ML-r²SCAN predicts that NaCuN (#14) has an electron density of states mass of 1.4 m_e.
ML-r2SCAN + spin-orbit coupling predicts that LaPaN2Te (#107) has a conduction spin splitting of 58 meV.
ML-r²SCAN gives Li7S4 (Pnma) a volume of 15 Å³/atom.
ML-r2SCAN+rVV10 shifted to the HSE06 gap gives Sb2S6O21 (#2) an onset of direct absorption at 1 per μm of 6.2 eV.
ML-r2SCAN+U gives MnSnO4 (P2/c) a Debye temperature of 626 K.
ML-r2SCAN with HSE06 band edges predicts that CoAl on AlN(10-10) (remark: this method failed a lab check) has a hole barrier of 3.0 eV.
ML-r²SCAN gives Ni13Zn3 (#139) a reflectance (633 nm) of 67 %.
ML-r²SCAN gives YNiBi (F-43m) a gap slope with pressure of 2 meV/GPa.